# Values estimated by a neural network

Crystal & Space group & Functional & Unscreened free-carrier plasma energy ħω_p [eV] \\
\hline
Y7Ti14Bi6Se3 & R3m & ML-r²SCAN & 1.5 \\
Pt$_2$Ni$_2$Si & C2/c, no. 15 & ML-r²SCAN & 4.1 \\
GaIr$_4$Ge$_6$ & I$\bar{4}$2m, no. 121 & ML-r²SCAN & 3.1 \\
Ho$_5$Sn$_3$H & P6$_3$/mcm, no. 193 & ML-r²SCAN & 2.1 \\
IrAu$_4$ & Im$\bar{3}$m, no. 229 & ML-r²SCAN & 5.8 \\
Pd$_3$CuIn$_2$ & P4/mmm, no. 123 & ML-r²SCAN & 6.8 \\
NaC$_8$ & Fddd, no. 70 & ML-r²SCAN & 4.6 \\
TmGa6Sn6 & P6/mmm, no. 191 & ML-r²SCAN & 5.9 \\
Y$_6$Th$_2$Mg$_3$Sc$_4$Co$_6$ & Immm, no. 71 & ML-r²SCAN & 1.9 \\
MgAg$_9$Zn$_3$ & C2/m, no. 12 & ML-r²SCAN & 7.4 \\
Sc$_2$PtN & Cmcm, no. 63 & ML-r²SCAN & 3.7 \\
ordered Ba$_{0.5}$Sr$_{1.5}$Mg & P6$_3$/mmc, no. 194 & ML-r²SCAN & 2.1 \\
Y3IrGa3 & C2/m & ML-r²SCAN & 2.6 \\
Sc$_3$ZrN$_4$ & Pmmm, no. 47 & ML-r²SCAN & 5.0 \\
La$_3$CeO & P4/mmm, no. 123 & ML-r²SCAN & 3.7 \\
Ca$_2$Ga$_2$Ge & Cmcm, no. 63 & ML-r²SCAN & 3.2 \\
ordered BaRh$_2$Si$_{0.5}$Ge$_{1.5}$ & P$\bar{4}$m2, no. 115 & ML-r²SCAN & 3.7 \\
Hf$_5$Ga$_3$ & P6$_3$/mcm, no. 193 & ML-r²SCAN & 2.4 \\
Ag$_7$OF$_6$ & P$\bar{4}$, no. 81 & ML-r²SCAN & 1.0 \\
LaZnAlSi2 & P3m1 & ML-r²SCAN & 2.1 \\
Ti3PtGa4 & Immm & ML-r²SCAN & 2.9 \\
Ta4W3Al & Pmmm & ML-r²SCAN & 4.3 \\
La$_{13}$Al$_2$ & P$\bar{1}$, no. 2 & ML-r²SCAN & 1.9 \\
Zr$_3$Al$_2$Ga$_2$Cu$_2$ & C2, no. 5 & ML-r²SCAN & 2.9 \\
RhPd8Pt2 & I-42m & ML-r²SCAN & 5.6 \\
ordered Hf$_{1.5}$Ti$_{0.5}$Nb$_3$CoPd$_4$ & R3m, no. 160 & ML-r²SCAN & 2.8 \\
La$_4$SmHf$_4$Ti$_2$P$_6$N$_4$ & Cmcm, no. 63 & ML-r²SCAN & 2.3 \\
Mn$_3$RhAs$_4$ & Pm, no. 6 & ML-r²SCAN & 3.0 \\
La$_5$Sn$_6$Sb$_4$ & Fmmm, no. 69 & ML-r²SCAN & 3.1 \\
LaMg3Si3 & P21/m & ML-r²SCAN & 2.8 \\
Mg$_2$Ti$_2$Mo$_3$Pd$_4$Pt$_2$ & Cm, no. 8 & ML-r²SCAN & 3.2 \\
ScCo2Ga2 & P4/mbm & ML-r²SCAN & 2.4 \\